# Learned estimates of DFT results for real and hypothetical materials (not calculations)

monoclinic C₆H₄CaBr₂O₅ (P2₁/c, No. 14) | ML-r2SCAN + SOC | linear-in-k valence-band spin-splitting parameter 0.0000 eV Å
Ti3Ni4Bi2Sb2 (I-42m) | ML-r2SCAN + SOC | linear-in-k valence-band spin-splitting parameter 0.2741 eV Å
orthorhombic SrAg₂GeSe₄ (I222, No. 23) | ML-r2SCAN + SOC | linear-in-k valence-band spin-splitting parameter 0.0758 eV Å
monoclinic C₉H₄I₃OSTl (P2₁/c, No. 14) | ML-r2SCAN + SOC | linear-in-k valence-band spin-splitting parameter 0.0000 eV Å
orthorhombic strontium nickel fluoride SrNi₂F₆ (Pbam, No. 55) | ML-r2SCAN + SOC | linear-in-k valence-band spin-splitting parameter 0.0000 eV Å
hexagonal Ca₂Cd₂Sb₂O (P6₃/mmc, No. 194) | ML-r2SCAN + SOC | linear-in-k valence-band spin-splitting parameter 0.0000 eV Å
triclinic calcium oxide Ca₃O₅ (P1̄, No. 2) | ML-r2SCAN + SOC | linear-in-k valence-band spin-splitting parameter 0.0000 eV Å
triclinic Y₂AgAuS₅O₂₀ (P1̄, No. 2) | ML-r2SCAN + SOC | linear-in-k valence-band spin-splitting parameter 0.0000 eV Å
tetragonal Rb₂SeI₄ (I4/mmm, No. 139) | ML-r2SCAN + SOC | linear-in-k valence-band spin-splitting parameter 0.0000 eV Å
orthorhombic Ba₂GaCoN₂O₂ (Pca2₁, No. 29) | ML-r2SCAN + SOC | linear-in-k valence-band spin-splitting parameter 0.0828 eV Å
K4Sr6AuI16Cl2 (C2/m) | ML-r2SCAN + SOC | linear-in-k valence-band spin-splitting parameter 0.0000 eV Å
monoclinic bismuth aluminum gallium selenide BiAl₂GaSe₆ (C2/c, No. 15) | ML-r2SCAN + SOC | linear-in-k valence-band spin-splitting parameter 0.0000 eV Å